A F dopant on an O site in Sr2Fe2O5 (Fmmm) (at the defect's most favorable μ limit) was studied in ML-r²SCAN with HSE06 band edges (remark: further charges may be stable), where its defect formation enthalpy with the Fermi energy at midgap equals 0.25 eV.

O vacancy in ZrKO3 (Cmc21) (in the growth that favours it most) was studied in ML-r²SCAN+rVV10 with HSE06 band edges (remark: further charges may be stable), where its defect formation enthalpy with the Fermi energy at midgap equals 0.47 eV.

Interstitial F in Sr2AlTaO6 (Fm-3m) was studied in an ML model of the study of a defect (r²SCAN, against HSE06's band edges) (remark: further charges may be stable), where its defect formation energy at mid-gap under the most favorable growth conditions equals 3.53 eV.

Within ML-r²SCAN with HSE06 band edges, Cd on Sb's site in Y3Au3Sb4 (I-43d) (in the growth that favours it most) (remark: further charges may be stable) is found to have a defect formation enthalpy with the Fermi energy at midgap of 1.41 eV.

A Eu dopant on a Sc site in ScTaO4 (P2/c) was studied in an ML model of the study of a defect (r²SCAN, against HSE06's band edges) (remark: further charges may be stable), where its defect formation energy at mid-gap under the most favorable growth conditions equals 0.52 eV.

La on Hg's site in HgRh2Se4 (Fd-3m) (in the growth that favours it most) was studied in ML-r²SCAN with HSE06 band edges (remark: further charges may be stable), where its defect formation enthalpy with the Fermi energy at midgap equals 1.78 eV.

A P dopant on a S site in HfS2 (Fd-3m) (at the defect's most favorable μ limit) was studied in ML-r²SCAN with HSE06 band edges (remark: further charges may be stable), where its defect formation enthalpy with the Fermi energy at midgap equals 1.53 eV.

Within ML-r²SCAN with HSE06 band edges, Cl on O's site in BaSr2AlO4F (I4/mcm) (in the growth that favours it most) (remark: further charges may be stable) is found to have a defect formation enthalpy with the Fermi energy at midgap of 1.68 eV.

Interstitial C in HfZr3O8 (I-42m) was studied in an ML model of the study of a defect (r²SCAN, against HSE06's band edges) (remark: further charges may be stable), where its defect formation energy at mid-gap under the most favorable growth conditions equals 3.96 eV.

Within ML-r²SCAN with HSE06 band edges, Sr on Ga's site in MgGa2GeN4 (I-42m) (in the growth that favours it most) (remark: further charges may be stable) is found to have a defect formation enthalpy with the Fermi energy at midgap of 3.89 eV.

A C dopant on a S site in GaS (P6_3/mmc) (at the defect's most favorable μ limit) was studied in ML-r²SCAN+rVV10 with HSE06 band edges (remark: further charges may be stable), where its defect formation enthalpy with the Fermi energy at midgap equals 2.78 eV.

Within ML-r²SCAN+rVV10 with HSE06 band edges, interstitial Se in KAlSiSe4 (I222) (in the growth that favours it most) (remark: further charges may be stable) is found to have a defect formation enthalpy with the Fermi energy at midgap of 0.83 eV.

A Cl dopant on a Se site in InSe (C2/m) (at the defect's most favorable μ limit) was studied in ML-r²SCAN+rVV10 with HSE06 band edges (remark: further charges may be stable), where its defect formation enthalpy with the Fermi energy at midgap equals 0.33 eV.

Fe vacancy in Ba2NdFeBi2O9 (C2/c) (in the growth that favours it most) was studied in ML-r²SCAN with HSE06 band edges (remark: further charges may be stable), where its defect formation enthalpy with the Fermi energy at midgap equals 1.62 eV.

Within an ML model of the study of a defect (r²SCAN+rVV10, against HSE06's band edges), a Co interstitial in PdSiSe3 (C2/m) (remark: further charges may be stable) is found to have a defect formation energy at mid-gap under the most favorable growth conditions of 1.54 eV.

A Sr vacancy in NaSrGaO3 (Pna2_1) (at the defect's most favorable μ limit) was studied in ML-r²SCAN with HSE06 band edges (remark: further charges may be stable), where its defect formation enthalpy with the Fermi energy at midgap equals 1.95 eV.

A vanadium dopant on a Sb site in CaSb2O6 (P-31m) (at the defect's most favorable μ limit) was studied in ML-r²SCAN with HSE06 band edges (remark: further charges may be stable), where its defect formation enthalpy with the Fermi energy at midgap equals 1.26 eV.

A Ni dopant on a Si site in Ag2CdSiSe3S (Cm) was studied in an ML model of the study of a defect (r²SCAN+rVV10, against HSE06's band edges) (remark: further charges may be stable), where its defect formation energy at mid-gap under the most favorable growth conditions equals 1.24 eV.

Within an ML model of the study of a defect (r²SCAN, against HSE06's band edges), a H interstitial in Sn3GeO8 (Immm) (remark: further charges may be stable) is found to have a defect formation energy at mid-gap under the most favorable growth conditions of -0.49 eV.

A S vacancy in Zn5SeS4 (P3m1) (at the defect's most favorable μ limit) was studied in ML-r²SCAN+rVV10 with HSE06 band edges (remark: further charges may be stable), where its defect formation enthalpy with the Fermi energy at midgap equals 2.05 eV.

Sb on N's site in Ba2CaMg3Sb2N2 (C2/m) (in the growth that favours it most) was studied in ML-r²SCAN+rVV10 with HSE06 band edges (remark: further charges may be stable), where its defect formation enthalpy with the Fermi energy at midgap equals 3.06 eV.

A Mg dopant on an In site in AgInTeSe (Cc) (at the defect's most favorable μ limit) was studied in ML-r²SCAN+rVV10 with HSE06 band edges (remark: further charges may be stable), where its defect formation enthalpy with the Fermi energy at midgap equals 0.69 eV.

A vanadium dopant on a W site in Ca3WO6 (R-3) (at the defect's most favorable μ limit) was studied in ML-r²SCAN with HSE06 band edges (remark: further charges may be stable), where its defect formation enthalpy with the Fermi energy at midgap equals 1.05 eV.

Mg on La's site in La2Ti2SiO9 (C2/m) (in the growth that favours it most) was studied in ML-r²SCAN with HSE06 band edges (remark: further charges may be stable), where its defect formation enthalpy with the Fermi energy at midgap equals 1.84 eV.